Estimated by a model fitted to DFT

1. monoclinic HfO2 (space group P21/c), N_i interstitial beside Al replacing a Hf atom: ML-estimated HSE06 neutral complex dissociation energy 3.05 eV